Estimates, from a fitted model

Columns: ML-estimated static dielectric constant; ML-estimated shear modulus [GPa]; ML-estimated melting point [K]; ML-estimated volume per atom [Å³]
Bi2FeMoO7: 27.6 31.1 1200 14.21
P-3m1 K4Ti5O12: 20.2 45.6 1500 13.73
Ba3LuTa3Mn2O14: 26.5 74 2000 13.48
Ca0.91Fe0.09O: 13.2 71 2200 13.84
rhombohedral GaH9C3O9 (#148): 4.14 9.6 450 9.89
KNb2NdO7: 52 53 1700 14.35
Ba2Dy0.01Ho0.99NbCe0.018O6.036: 39.7 83 2700 15.03
Ba2EuO6Ta: 36.1 68 2500 15.36
Ba1.536Cu0.384Nd0.04Ce0.04MgGe2O7: 9.0 37.5 1700 15.04
HgKP: 13.5 19.4 890 27.4
Al0.4Y0.6N: 20.1 83 2100 13.26
orthorhombic LaRh0.88Mg0.12O3 (#62): 18.0 61 2000 12.37
BiGeH2NaO5: 12.9 25.1 920 12.26
MnBiS: 27.5 18.6 1100 23.1
GeNb2O6: 55 63 1500 12.20
Ti0.25Zr0.25Hf0.2475Nb0.0025Sn0.25O2: 27.2 77 2000 11.46
O8Si3Sn: 6.7 60 1600 12.40
rhombohedral InCl3 (indium trichloride) (#148): 6.3 8.1 700 26.5
Cm LaCa4B3Te10: 13.3 14.0 1200 30.0
Ba1.9Eu0.1La0.036FeTaS6.054: 23.8 24.1 1600 23.9
La0.8Ca0.2VO3: 23.4 78 2200 11.94
Bi0.25As0.75SbTeSe2: 173 18.1 800 27.5
rhombohedral K3AsS3 (potassium thioarsenite) (#161): 7.6 8.1 850 29.0
CsO13Re3ScV2: 16.4 45.4 1500 13.86